| Formula | Symmetry | System | Theory | Remark | Acceptor ionization energy (0/1-) [eV] |
|---|---|---|---|---|---|
| ordered Cd0.5Zn0.5As0.5P0.5 | P2_12_12_1, no. 19 | carbon incorporated on the phosphorus sublattice (C_P) | ML-hybrid DFT (HSE06) | further charges may be stable | 0.00 |
| silver indium oxide (AgInO2) | R-3m, no. 166 | gallium incorporated on the indium sublattice (Ga_In) | ML-r2SCAN with HSE06 band edges | further charges may be stable | 2.30 |
| O2 S1 Sc1 Y1 | P2_1/m, no. 11 | oxygen on the sulfur site (O_S) | ML-r2SCAN with HSE06 band edges | further charges may be stable | 3.70 |
| ordered Cd0.5Zn0.5GeAsP | C2, no. 5 | iron incorporated on the zinc sublattice (Fe_Zn) | ML-DD-RSH-CAM | further charges may be stable | 1.14 |
| MgAs4 | P41212 | Ge on As's site | ML-hybrid DFT (HSE06) | further charges may be stable | 0.17 |
| Ba1 Hf1 O9 Si3 | P-6c2, no. 188 | sulfur incorporated on the barium sublattice (S_Ba) | ML-DD-RSH-CAM | further charges may be stable | 5.98 |
| Be1 Se2 Zn1 | P2, no. 3 | selenium on the zinc site (Se_Zn) | ML-r2SCAN with HSE06 band edges | further charges may be stable | 1.97 |
| ordered KLiSi0.5Ge0.5O3 | P2_1/m, no. 11 | nitrogen incorporated on the oxygen sublattice (N_O) | ML-hybrid DFT (HSE06) | further charges may be stable | 2.65 |
| Ba2ZnGe2O7 | P-421m | C on O's site | ML-hybrid DFT (HSE06) | further charges may be stable | 3.20 |
| Bi1 Ca2 F1 | P2_1/c, no. 14 | tin incorporated on the bismuth sublattice (Sn_Bi) | ML-r2SCAN+rVV10 with HSE06 band edges | further charges may be stable | 0.48 |
| ordered Mg0.5Cd0.5Te0.25Se0.75 | C2, no. 5 | lithium incorporated on the cadmium sublattice (Li_Cd) | ML-r2SCAN+rVV10 with HSE06 band edges | further charges may be stable | 0.56 |
| Cs5 P2 Sb1 Sn1 | P-1, no. 2 | cesium-site vacancy (V_Cs) | ML-r2SCAN+rVV10 with HSE06 band edges | further charges may be stable | 0.32 |
| Cu2 Ge1 Hg1 S3 Se1 | Cm, no. 8 | zinc incorporated on the germanium sublattice (Zn_Ge) | ML-r2SCAN with HSE06 band edges | further charges may be stable | 0.05 |
| Ag1 Na3 O2 | Ibam, no. 72 | carbon incorporated on the oxygen sublattice (C_O) | ML-r2SCAN with HSE06 band edges | further charges may be stable | 2.00 |
| As3N5 | C2/c | N vacancy | ML-hybrid DFT (HSE06) | further charges may be stable | 1.85 |
| Cu6 Se8 Sn1 W1 | F-43m, no. 216 | antimony incorporated on the tin sublattice (Sb_Sn) | ML-r2SCAN with HSE06 band edges | further charges may be stable | 1.08 |
| Ag2 Cd1 Ge1 Te4 | I-42m, no. 121 | germanium-site vacancy (V_Ge) | ML-r2SCAN+rVV10 with HSE06 band edges | further charges may be stable | 0.47 |
| CdGa4As4S | R3m | N on As's site | ML-r2SCAN with HSE06 band edges | further charges may be stable | 1.38 |
| As1 Mg1 P1 Sn1 | I2_12_12_1, no. 24 | arsenic-site vacancy (V_As) | ML-hybrid DFT (HSE06) | further charges may be stable | 0.92 |
| iron orthotantalate (FeTaO4) | P2/c, no. 13 | tantalum interstitial (Ta_i) | ML-r2SCAN with HSE06 band edges | further charges may be stable | 3.55 |
| magnesium selenate (MgSeO4) | Cmcm, no. 63 | francium incorporated on the magnesium sublattice (Fr_Mg) | ML-hybrid DFT (HSE06) | further charges may be stable | 1.82 |
| ordered In0.25Al0.75N | Cm, no. 8 | carbon incorporated on the nitrogen sublattice (C_N) | ML-r2SCAN with HSE06 band edges | further charges may be stable | 1.30 |
| SrGd2O4 | Cmcm | Li on Gd's site | ML-r2SCAN with HSE06 band edges | further charges may be stable | 1.09 |
| Cs1 Li1 O3 Th1 | Cmcm, no. 63 | strontium incorporated on the cesium sublattice (Sr_Cs) | ML-r2SCAN with HSE06 band edges | further charges may be stable | 5.05 |